Estimated by a model fitted to DFT

[ML-predicted HSE06] monoclinic HfO2, Ta replacing a Hf atom next to a C atom at an interstitial site (remark: shallow levels aren't counted): ε(+5/+3) referenced to the valence band edge = 2.53 eV
[ML-predicted HSE06] Hf0.5Zr0.5O2 in hafnia's polar orthorhombic form, with Hf and Zr in alternate (001) planes, La atom occupying a Hf site beside a Be atom occupying a Zr site (remark: shallow levels aren't counted): -1/-3 level, VBM-referenced = 1.88 eV
[estimated HSE06] wurtzite GaN, extra Ga atom between lattice sites as a nearest neighbour of the N vacancy (remark: shallow levels aren't counted): energy of the +3/+2 transition above the valence band top = 1.19 eV
[estimated HSE06] θ-Al2O3, N occupying one O site immediately neighbouring Ge substituting for Al (remark: shallow levels aren't counted): transition level above valence band (+1/0) = 1.5 eV
[surrogate HSE06] alpha-quartz SiO2, Sb-on-Si substitution directly beside F at an interstitial site (remark: shallow levels aren't counted): ε(+1/0) referenced to the valence band edge = 0.33 eV
[ML-predicted HSE06] monoclinic ZrO2 (P21/c), P at a Zr site paired with interstitial O (remark: shallow levels aren't counted): transition level above valence band (+3/+2) = 0.84 eV
[surrogate HSE06] C (Fd-3m), Si on C's site next to interstitial Li (remark: shallow levels aren't counted): ε(+1/0) referenced to the valence band edge = 4.32 eV
[surrogate HSE06] HfSiO4 (I41/amd), F_O-Ge_Hf complex (remark: shallow levels aren't counted): ε(+1/-1) above the valence band maximum = 4.26 eV